Estimates, from a fitted model

# ML-estimated average volume per atom [Å³]; ML-estimated melting temperature [K]; ML-estimated rigidity [GPa]; ML-estimated θ_D [kelvin]
Ce3Si2I2 is 30.8, 1500, 20.8, 190
YRu2 is 17.71, 2000, 43.0, 263
Ca2Ba2S2O is 27.0, 1600, 22.9, 255
SmP3.88Cr0.12HO12 is 12.72, 1100, 29.2, 420
BaCuF6 is 13.58, 830, 19.3, 270
Cr25Sr6Se27 is 20.7, 1500, 26.0, 244
Ta3Li2CsB2O12 is 12.13, 1700, 70, 445
BeGeP2 is 17.40, 1600, 67, 554